O15P5W [P21/m]; ML-r2SCAN+U+rVV10; estimated band gap volume deformation potential -0.3 eV
Au18Fe2La3Si4 [Cmmm]; ML-DFT (r2SCAN); second-order elastic constant C12 100 GPa
H10C4BrN8Cl [C222]; ML-r2SCAN+rVV10; energy difference between the first and second conduction bands 0.0 eV
C4H5N3 [Cmc21]; ML-r2SCAN+rVV10; hole density-of-states effective mass 9 m₀
ordered Ga0.75In0.25V2 [P3m1]; ML-DFT (r2SCAN); ε2 at 2 eV excluding the intraband (Drude) term 27
AuDyFe2Sb3 [P4/nmm]; ML-DFT (r2SCAN); Re(ε) at 633 nm 0
WMoCo2B2 [Pmn21]; ML-DFT (r2SCAN); energy width ΔE of the hyperbolic window 0.00 eV
amorphous In64Hf36 oxide; ML-r2SCAN+rVV10 (remark: a learned potential made the glass); mean nearest-neighbour bond distance 2.14 Å
Co5P3Pb [Pnma]; ML-DFT (r2SCAN); second-order elastic constant C44 93 GPa
CrGeO6Pt [P42nm]; ML-DFT (r2SCAN); E(VB) − E(VB−1) 0.01 eV
Ba5Sm8Se4O21 [I4/m]; ML-r2SCAN+U (remark: 4f levels left out); slope of Eg versus pressure 2 meV/GPa
In7Sc14Ti3 [P2/c]; ML-DFT (r2SCAN); absorptance averaged over the solar spectrum in the opaque limit 45 %